These calculated values have been blurred a little, so none is exact

At the approximate HSE06 level, a single Ge atom replacing Zr immediately neighbouring the Ca-on-Zr substitution in monoclinic ZrO2 shows a CBM-referenced depth of ε(-2/-4) of 1.67 eV.

At the approximate HSE06 level, Si on Hf's site next to W on Hf's site in HfZrO4 (Pc) (an ordered alloy) shows a E_C − ε(0/-1) of 1.34 eV.